Predictions of a model fitted to DFT for real and hypothetical materials (not calculations):

| Crystal | Theory | Remark | Schottky barrier height for electrons [eV] |
|---|---|---|---|
| P63/mcm Y5Ge3(10-10) on F-43m CdSe(100) | ML-r2SCAN+rVV10 with HSE06 band edges | this method failed a lab check | -0.11 |
| Ca(100) (Fm-3m) on top of Y2Ti2O7(100) (Fd-3m) | ML-r2SCAN+rVV10 with HSE06 band edges | this method failed a lab check | 0.33 |
| CuAl2(101) (I4/mcm) on top of CdCN2(01-12) (R-3m) | ML-r2SCAN+rVV10 with HSE06 band edges | this method failed a lab check | 1.59 |
| Pmmn Cu3Al(021) on Pnma GeSe(001) | ML-r2SCAN+rVV10 with HSE06 band edges | this method failed a lab check | 0.90 |
| Cu3Au(100) (Pm-3m) on top of HfS2(0001) (P-3m1) | ML-r2SCAN+rVV10 with HSE06 band edges | this method failed a lab check | 0.22 |
| Co2AlSi2(11-20) (P-3m1) on top of AgBr(111) (Fm-3m) | ML-r2SCAN+rVV10 with HSE06 band edges | this method failed a lab check | 0.89 |
| Fe(111) (Im-3m) on top of MgAl2O4(110) (Fd-3m) | ML-r2SCAN+rVV10 with HSE06 band edges | this method failed a lab check | 3.07 |
| Pm-3m ScPd3(110) on Fm-3m RbF(100), fit 2 | ML-r2SCAN+rVV10 with HSE06 band edges | this method failed a lab check | 0.98 |